Estimates, from a fitted model

# ML-estimated band gap [eV]; ML-estimated atomic volume [Å³]; ML-estimated melting temperature [kelvin]; ML-estimated thermal conductivity [W/(m K)]; ML-estimated energy of formation [eV/atom]
LaP<sub>2</sub>IO<sub>9</sub>, 5.3 14.09 1114 1.7 -2.4
Cs2AgBiBr1.31I4.69, 2.0 41.8 792 0.28 -1.0
LiSi3P3, 2.1 19.28 1340 10 -0.40
EuSr<sub>3</sub>InO<sub>6</sub>, 3.3 15.41 2073 2.4 -3.0
LiEuSnO4, 3.5 12.42 1750 4.9 -2.6
TbNbS<sub>4</sub>, 1.6 21.3 1588 1.7 -1.6
K<sub>3</sub>GaAs<sub>2</sub>, 1.1 32.1 971 1.3 -0.58
(H<sub>3</sub>O)<sub>2</sub>HfF<sub>6</sub>, 8.3 9.73 455 1.4 -2.2
RbTaSe<sub>2</sub>O<sub>7</sub> (Cmc2<sub>1</sub>), 4.4 16.25 1133 1.4 -1.8
Pr<sub>3</sub>MnO<sub>8</sub>, 1.4 13.73 1794 2.1 -2.9
EuMgGeSe4, 2.1 26.5 1221 1.1 -1.3
Cs<sub>9</sub>Bi<sub>13</sub>Se<sub>24</sub>, 0.8 34.1 1059 0.53 -0.70
B<sub>2</sub>Cd<sub>9</sub>C<sub>4</sub>F<sub>8</sub>, 2.5 15.59 939 1.8 -1.1
Na<sub>2</sub>SrS<sub>2</sub>, 4.0 24.3 1584 4.7 -1.8
Mn<sub>0.36</sub>Zn<sub>0.64</sub>GeN<sub>2</sub>, 2.8 11.94 1584 11 -0.38
BaLu2S0.7O3.3, 4.1 16.57 2275 2.7 -3.5